Estimates for ideal, clean interfaces

- cubic ZnTe(110)/monoclinic HfSe3(001) interface: ML-estimated r2SCAN+rVV10 W_sep 0.2 J/m2
- CuAu(101) on RuSi(110): ML-estimated r2SCAN+rVV10 (remark: this method has passed no lab check, and failed one on pairs that react) W_sep 2.54 J/m2
- R-3m B13C2(0001) on R-3m Bi2Te2Se(0001): ML-estimated r2SCAN+rVV10 (remark: this method failed a lab check: work of separation) W_sep 1.16 J/m2
- P42/mnm GeO2(110) on Fm-3m SnTe(110): ML-estimated r2SCAN+rVV10 W_sep 0.71 J/m2
- I4/m Ti4O5(001) on Fd-3m Pd13Te3(100): ML-estimated r2SCAN+rVV10 W_sep 2.63 J/m2
- I41/amd Mo2N(001) on Pm-3m TiIr3(100): ML-estimated r2SCAN+rVV10 W_sep 4.45 J/m2
- orthorhombic Sr3As4(110)/orthorhombic SrHfO3(010) interface: ML-estimated r2SCAN+rVV10 W_sep 0.97 J/m2
- Pnma Pt2Ge3(201) on P4132 Ta3Al2C(100): ML-estimated r2SCAN+rVV10 W_sep 3.34 J/m2
- Pmmn TaNi3(001) on P63/mmc Hf2S(0001): ML-estimated r2SCAN+rVV10 W_sep 4.69 J/m2
- cubic Au(111)/hexagonal Y5Si3(0001) interface: ML-estimated r2SCAN+rVV10 W_sep 3.19 J/m2
- I4/mcm Mo5Ge3(101) on R-3c Ti2O3(01-12): ML-estimated r2SCAN+rVV10 W_sep 2.31 J/m2
- Ce(001) on LiTaO3(10−10): ML-estimated r2SCAN+rVV10 (remark: this method failed a lab check: a work of adhesion's change between two substrates) W_sep 1.79 J/m2